Machine-learning estimates, not calculations

4H-SiC (P63mc), complex formed by Bi incorporated on the C sublattice and N incorporated on the C sublattice by ML-estimated DFT-HSE06 -> complex binding energy (positive = bound) for neutral defects 1.45 eV
HfZrO4 (Pc), complex formed by Ga incorporated on the Hf sublattice and La incorporated on the Zr sublattice, ordered alloy phase by estimated DFT-HSE06 -> complex binding energy (positive = bound) for neutral defects 1.2 eV
alpha-quartz GeO2 (P3121), complex formed by N incorporated on the O sublattice and Na in an interstitial position by surrogate DFT-HSE06 -> complex binding energy (positive = bound) for (N_{O}-Na_{i})^• formed from N_{O}^× + Na_{i}^• 0.11 eV
monoclinic HfO2, complex formed by W incorporated on the Hf sublattice and Li in an interstitial position by ML-predicted DFT-HSE06 -> complex binding energy (positive = bound) for Fermi level at the host's own trapped hole's level -0.2 eV